ML-r²SCAN+U+rVV10 predicts that Rb2NaYAl2V8Si14F46 in P1 has an energy by which FM order is favored over the best competing order of -25 meV per magnetic atom.